Values estimated by a neural network for real and hypothetical materials (not first-principles results)

Calculations on Sr3Ca on amorphous Al2O3 with 2 O/nm² between them with ML-r²SCAN (remark: a learned potential made the glass; this method failed a lab check) yield an effective work function of 3.20 eV.
Calculations on Ba0.5Pb0.5Hf0.5Ti0.5O3/BiScO3 on NaSbO3(001) with an ML model of a dielectric-dependent hybrid + SOC (remark: this method failed a lab check) yield a barrier height for electrons going from the first layer to the second layer of 0.36 eV.
Calculations on Pb₈DyIn₁₅O₄₀ [Cm] with ML-r²SCAN yield an enthalpy of formation of -1.53 eV/atom.
With ML-r²SCAN, we obtain for ZrN/Cd₂SeTe(110) an interfacial energy per unit area (γ_int) of 1.09 J m⁻².
Calculations on Ce₆PuO₁₂ [R-3] with ML-r²SCAN yield a shear elastic modulus of 59 GPa.
With ML-r2SCAN+rVV10 with HSE06 band edges, we obtain for the NiSi₂(110)/ML PdS₂ contact (remark: this method failed a lab check) an electron barrier height of 0.68 eV.
With an ML model of the study of a defect (r2SCAN, against HSE06's band edges), we obtain for a H interstitial in CuBe₂AlSe₄ [Pmn2₁] (remark: further charges may be stable) an energy of formation of the defect with the Fermi energy at the gap centre, in the growth limit that favours it of 1.61 eV.
With ML-HSE06, we obtain for the (111) face of BaOF [C2/m] (from the bulk band edges) a VBM depth below vacuum of 5.24 eV.
Calculations on In2(CN2)3 [R-3c] with ML-evGW0 yield a predicted bandgap energy of 4.63 eV.
With ML-r2SCAN with HSE06 band edges, we obtain for V2C on β-Ga2O3(100) (remark: this method failed a lab check) an electron barrier height of 0.21 eV.
With ML-r²SCAN, we obtain for the amorphous SiO₂/HfO₂ interface modified by an oxide layer of 75 at.% Po and 25 at.% Dy on a cation basis (remark: a learned potential made the glass; this method failed a lab check; the HfO2 is largely crystalline) a shift in threshold voltage of -0.785 V.
With ML-r2SCAN+rVV10 with HSE06 band edges, we obtain for Fm-3m NdSe(100) on F-43m AlP(110) (remark: this method failed a lab check; 4f levels left out) an electron barrier height of 0.66 eV.
With ML-HSE06 on a learned potential's paths, we obtain for Mg migration by the interstitial mechanism in Mg3Sn2O7 [Cmcm] (charge: 2, path: the easiest) a barrier height for migration of 1.25 eV.
Calculations on a film of Tc₃Fe on SiO₂ with ML-r²SCAN (remark: a learned potential made the glass) yield a rigid work of separation of 1.41 J m⁻².
With ML-r²SCAN, we obtain for the (011) face of TaMo [Imma] a specific surface energy of 3.26 J m⁻².
With an ML model of the study of adsorption in HSE06 (starting from r2SCAN's structures), we obtain for the (0001) face of Hf₂Ta₂Al₃ [P6/mmm] a ΔE_H* (HSE06) of -1.12 eV.
With ML-r2SCANh, we obtain for YNb₇O₁₉ [P321] an electronic contribution to the dielectric constant of 5.45.
With ML-r2SCAN with HSE06 band edges, we obtain for V2Ga5 on GaP(110) (remark: this method failed a lab check) an electron barrier height of 1.25 eV.
With ML-r²SCAN, we obtain for the (100) surface of La13Fe11O24Te12 [Amm2] a specific surface energy of 0.66 J m⁻².
Calculations on a film of crystalline Ti₃AlN₄ on ZrO₂ with ML-r²SCAN (remark: a learned potential made the glass; this method failed a lab check) yield an effective work function of 3.61 eV.
With ML-HSE06 + SOC, we obtain for an Al₀.₃₁₂₅Ga₀.₆₈₇₅As₀.₈₁₂₅P₀.₁₈₇₅/InAs heterostructure, coherently strained to (001)-oriented AlAs₀.₉₃₇₅P₀.₀₆₂₅ (remark: this method failed a lab check) a barrier height for electrons going from the first layer to the second layer of -0.91 eV.
Calculations on La₄HfTe₆O₂₀ [C2/c] with ML-r²SCAN yield an optical dielectric constant calculated with r2SCAN of 4.24.
Calculations on YZr₆NbN₈ [Fm-3m] with ML-PBEsol yield a bulk modulus of 264 GPa.
With ML-r2SCAN on a learned potential's paths, we obtain for Cu vacancy (v_Cu) diffusion in chalcopyrite CuBTe₂ (ion charge: 1, path: the easiest) a barrier height for migration of 0.75 eV.
With ML-r2SCAN+rVV10, we obtain for a rhombohedral TlBiTe₂(01-12)/SiC(110) [F-43m] stack (remark: this method failed a lab check) an interfacial work of separation of 1.31 J m⁻².
With ML-r²SCAN, we obtain for a film of crystalline PtC on HfO₂ (remark: a learned potential made the glass) a rigid work of separation of 1.87 J m⁻².
With ML-HSE06, we obtain for Fe₂TaAl₃ [P2₁/m] a predicted bandgap energy of 0.00 eV.
With ML-HSE06 + SOC, we obtain for a GaAs/Ga₀.₀₆₂₅Al₀.₉₃₇₅P heterostructure, coherently strained to (001)-oriented InP (remark: this method failed a lab check) a barrier height for electrons going from the first layer to the second layer of 0.03 eV.
With ML-r²SCAN, we obtain for a dilute Zn dopant in body-centered tetragonal In a heat of solution with respect to the pure elemental solute of 0.41 eV.
Calculations on V₃Ir/Si(111) with ML-r²SCAN yield an interfacial energy per unit area (γ_int) of 0.55 J m⁻².
Calculations on the (100) face of Cd₁₃Ge₁₄O [C2/m] with ML-r²SCAN yield a specific surface energy of 0.54 J m⁻².
With ML-r²SCAN, we obtain for SrCs2S2 [Pnma] an electron effective mass of 0.40 m_0.